ML estimates for materials that may not exist (not simulated directly).

orthorhombic ErRhGe in Pnma by ML-r²SCAN -> bulk modulus B0 135 GPa
monoclinic NaCu3Sb2(311) surface in C2/m by ML-r²SCAN -> surface energy 0.5 J/m²
amorphous Si–Mg–O–N (33 at.% Si, 6.8 at.% Mg, 34.9 at.% O and 25.3 at.% N) by ML-r²SCAN+rVV10 (remark: a learned potential made the glass) -> energy of formation -2.1 eV/atom
cubic Sr2YNbO6 (strontium yttrium niobate) in Fm-3m, (110) facet, from the bulk band edges by ML-HSE06 -> VBM depth below vacuum 6.6 eV
hexagonal YScHo in P-62m, Sc–Ho exchange defect, charge: 0 by ML-r²SCAN -> close anti-site pair energy 0.1 eV
trigonal BaMg5Sb4(01-11) surface in P-3m1 by ML-r²SCAN+rVV10 -> VBM depth below vacuum 3.9 eV
interface between TaRu and β-Ga2O3(001) by ML-r²SCAN -> specific interface energy γi -0.3 J/m²
orthorhombic Mg3In2Ge3(100) surface in Pnma by ML-r²SCAN -> surface energy 0.6 J/m²
tetragonal VMoO5 (vanadyl molybdate) in P4/n by ML-r²SCAN+U (remark: without LO-TO splitting) -> top zone-centre optical mode 1011 cm^-1
tetragonal Al2GeTe in I-42d, missing Ge atom, in the growth regime where the defect forms most readily by ML-r²SCAN+rVV10 with HSE06 band edges (remark: further charges may be stable) -> E_form (EF at midgap) 2.6 eV
Gd2TiRuO6 in P21/c, (10-1) surface by ML-r²SCAN -> surface energy 1.5 J/m²
monoclinic TlAlMo2O8 (thallium aluminum molybdate) in C2/m by ML-r²SCAN -> effective hole mass 3.0 mₑ
triclinic Ca2Ti2Ni2MoO11 in P1 by ML-r²SCAN+U -> estimated Eg 2.3 eV
monoclinic LiAlCl4 (lithium tetrachloroaluminate) in P2_1/c, (100) facet, from the bulk band edges by ML-r²SCAN -> VBM depth below vacuum 8.4 eV
ML h-BN/Tl(10-10) interface by ML-r²SCAN+rVV10 -> unrelaxed work of adhesion 0.3 J/m²
cubic Ni3Ag(111) surface in Pm-3m by ML-RPBE -> DFT-RPBE adsorption energy E_ads of N -0.1 eV